Surrogate-model predictions

crystal  case  theory  binding energy for Hf_Zr(0) + Zn_Zr(-2) → Hf_Zr–Zn_Zr(-2) [eV]
monoclinic ZrO2  Hf on Zr's site next to Zn on Zr's site  ML-estimated HSE06  0.06